Predictions of a model fitted to DFT for possibly hypothetical materials (not calculations):

AgLiCdSiTe4 (I-4), In on Cd's site, in the growth that favours it most by ML-r2SCAN with HSE06 band edges (remark: further charges may be stable) -> formation energy E_f of the defect with charge +1 for a Fermi level at the top of the valence band -0.41 eV